Surrogate-model predictions

## m-HfO2, Be on Hf's site next to a vacancy of Hf
estimated HSE06 results
remark: shallow levels aren't counted
-4/-5 ionization level above the VBM: 2.81 eV